# Properties predicted by machine learning for possibly hypothetical materials (not first-principles results)

We ran ML-r2SCAN on La17YO24Cl6 (#10) (remark: without LO-TO splitting) and found that its highest-frequency Γ mode without LO–TO splitting is 578 cm^-1.
We ran ML-r2SCAN on SrNb3O8 (#38) (remark: without LO-TO splitting) and found that its highest-frequency Γ mode without LO–TO splitting is 819 cm^-1.
When Sr23Hf4VO32 (#65) is calculated with ML-r2SCAN (remark: without LO-TO splitting), the highest-frequency Γ mode without LO–TO splitting is 592 cm^-1.
When Pr4Cr3B2O18 (#4) is calculated with ML-r2SCAN (remark: without LO-TO splitting), the highest-frequency Γ mode without LO–TO splitting is 1275 cm^-1.
We ran ML-r2SCAN+rVV10 on CuGaGeP3 (#14) (remark: without LO-TO splitting) and found that its highest-frequency Γ mode without LO–TO splitting is 407 cm^-1.
We ran ML-r2SCAN+rVV10 on HgCl (#2) (remark: without LO-TO splitting) and found that its highest-frequency Γ mode without LO–TO splitting is 279 cm^-1.
When Si16C17 (#157) is calculated with ML-r2SCAN (remark: without LO-TO splitting), the highest-frequency Γ mode without LO–TO splitting is 985 cm^-1.
We ran ML-r2SCANh on ordered Hf0.75Ti0.25O2 (#121) (remark: without LO-TO splitting) and found that its highest-frequency Γ mode without LO–TO splitting is 769 cm^-1.
When NiFe2O4 (#141) is calculated with ML-r2SCAN+U (remark: without LO-TO splitting), the highest-frequency Γ mode without LO–TO splitting is 667 cm^-1.
We ran ML-r2SCAN on CaTiO3 (Cmcm) (remark: without LO-TO splitting) and found that its highest-frequency Γ mode without LO–TO splitting is 778 cm^-1.
When BaTi2O5 (Cmce) is calculated with ML-r2SCAN (remark: without LO-TO splitting), the highest-frequency Γ mode without LO–TO splitting is 854 cm^-1.
We ran ML-r2SCAN on Mg3Au2Zn2P4 (#164) (remark: without LO-TO splitting) and found that its highest-frequency Γ mode without LO–TO splitting is 330 cm^-1.
We ran ML-r2SCAN on MgNb2O4 (Pbcn) (remark: without LO-TO splitting) and found that its highest-frequency Γ mode without LO–TO splitting is 739 cm^-1.
We ran ML-r2SCAN on RbTaO3 (#12) (remark: without LO-TO splitting) and found that its highest-frequency Γ mode without LO–TO splitting is 886 cm^-1.
When NaInP2Se6 (Fdd2) is calculated with ML-r2SCAN (remark: without LO-TO splitting), the highest-frequency Γ mode without LO–TO splitting is 469 cm^-1.
We ran ML-r2SCAN on IrPt (#129) (remark: without LO-TO splitting) and found that its highest-frequency Γ mode without LO–TO splitting is 191 cm^-1.
We ran ML-r2SCAN on LiTiWO4 (#91) (remark: without LO-TO splitting) and found that its highest-frequency Γ mode without LO–TO splitting is 710 cm^-1.
We ran ML-r2SCANh on ordered Ba0.5Sr0.5ZrSe0.5Te2.5 (#11) (remark: without LO-TO splitting) and found that its highest-frequency Γ mode without LO–TO splitting is 230 cm^-1.
We ran ML-HSE06 on NdNb3O9 (#12) (remark: without LO-TO splitting) and found that its highest-frequency Γ mode without LO–TO splitting is 946 cm^-1.
When Na4FeSnS4 (#63) is calculated with ML-r2SCAN (remark: without LO-TO splitting), the highest-frequency Γ mode without LO–TO splitting is 345 cm^-1.
We ran ML-r2SCAN+U on Mg6GaPtO8 (#123) (remark: without LO-TO splitting) and found that its highest-frequency Γ mode without LO–TO splitting is 664 cm^-1.
We ran ML-PBE0 on Ba3Al4O9 (P-1) (remark: without LO-TO splitting) and found that its highest-frequency Γ mode without LO–TO splitting is 880 cm^-1.
When ordered LiBiSe1.2S0.8 (#65) is calculated with ML-r2SCAN+rVV10 (remark: without LO-TO splitting), the highest-frequency Γ mode without LO–TO splitting is 342 cm^-1.
When Ba5Ni3Te8 (#167) is calculated with ML-r2SCAN+rVV10 (remark: without LO-TO splitting), the highest-frequency Γ mode without LO–TO splitting is 200 cm^-1.
We ran ML-r2SCAN on Lu3AlO6 (#36) (remark: without LO-TO splitting) and found that its highest-frequency Γ mode without LO–TO splitting is 772 cm^-1.
We ran ML-r2SCAN+rVV10 on Sr3SnP3 (#14) (remark: without LO-TO splitting) and found that its highest-frequency Γ mode without LO–TO splitting is 339 cm^-1.
We ran ML-r2SCAN on FePt3 (#59) (remark: without LO-TO splitting) and found that its highest-frequency Γ mode without LO–TO splitting is 218 cm^-1.
When TiVO4 (#82) is calculated with ML-r2SCAN+U (remark: without LO-TO splitting), the highest-frequency Γ mode without LO–TO splitting is 822 cm^-1.
When Dy2Ni2Sn (P42/mnm) is calculated with ML-r2SCAN (remark: without LO-TO splitting), the highest-frequency Γ mode without LO–TO splitting is 201 cm^-1.
We ran ML-r2SCAN+rVV10 on ordered ZnSe0.75S0.25 (#31) (remark: without LO-TO splitting) and found that its highest-frequency Γ mode without LO–TO splitting is 303 cm^-1.
We ran ML-r2SCAN+rVV10 on spinel Y2MgSe4 (remark: without LO-TO splitting) and found that its highest-frequency Γ mode without LO–TO splitting is 271 cm^-1.
We ran ML-r2SCAN on SbZn (#123) (remark: without LO-TO splitting) and found that its highest-frequency Γ mode without LO–TO splitting is 165 cm^-1.